Machine-learning estimates, not calculations

{"formula": "monoclinic HfO2", "case": "Se atom occupying an O site next to Sn on the Hf site", "xc": "ML-estimated HSE06", "remark": "shallow levels aren't counted", "ε(+2/0) − E_V [eV]": 1.71}